# Predictions of a model fitted to DFT for possibly hypothetical materials (not simulated directly)

When GdTiGaCo4Sn [No. 13] is calculated with ML-r²SCAN, the universal anisotropy is 0.40.